A machine-learned model estimated all of the following values to approximate the stated functional; they are not calculations or measurements. Some random noise has been added.

Result for Au (111) in contact with Pd-terminated PdCoO2 (0001) across an interface containing Si at a coverage of 0.57 ML (remark: this method has passed no lab check, and failed one on pairs that react), ML-predicted r2SCAN+rVV10 level, relaxed work of separation (impurity left on the energetically preferred surface): about 2.9 J m-2.
As for the interface between La (111) and B-terminated ZrB2 (0001) containing 7.7 atoms/nm² of Cl (remark: this method has passed no lab check, and failed one on pairs that react), the work of separation after relaxation with ML-predicted r2SCAN+rVV10 comes out at about 3.79 J m-2.
Estimated work of adhesion (energy per area to part the interface into relaxed surfaces, leaving the impurity where the energy is lower) for the Al (001)/C54-type TiSi2 (111) junction incorporating Si at a coverage of 0.56 ML (remark: this method has passed no lab check, and failed one on pairs that react) (ML-predicted r2SCAN+rVV10): 1.69 J m-2.
Checked the ML-predicted r²SCAN bulk-to-interface transfer energy (dopant energy at the best interface site minus that in the semiconductor) for substitutional B at the Si (100) face beneath a layer of a-Al0.6Ti0.4O1.7 (remark: an idealized interface; a learned potential made the glass) and got -0.5 eV.
Within ML-predicted r²SCAN, the segregation energy (energy change on moving the dopant from inside the semiconductor to its most stable interface site) for Zn on the Si sublattice at the Er5Si3 (Mn5Si3 type)/Si (111) interface (remark: an idealized interface) comes to -2.1 eV.
Property: pairing energy (isolated defects minus complex) for neutral pair from neutral constituents; system: Fe on Ge's site next to S on Si's site in zinc-blende SiGe (F-43m, an ordered alloy); ML-predicted HSE06 value: about 1.9 eV.
In the ML-predicted HSE06 description of substitutional nickel neighboring substitutional chlorine in Ge, the pair binding energy (energy cost of separating the pair) for neutral pair from neutral constituents is 1.3 eV.
Based on ML-predicted r²SCAN, the dopant segregation energy (best interface site relative to the semiconductor interior, negative if the interface is preferred) for an interstitial Cr atom placed at the YC2 (relaxed from COD 1532420)-on-Si (110) interface (remark: an idealized interface) is estimated at -1.4 eV.
Entry for the ScCo/Si (110) heterointerface hosting a substitutional Mg atom (remark: an idealized interface): ML-predicted r²SCAN best-site segregation energy (interface minus semiconductor interior) = -2.9 eV.
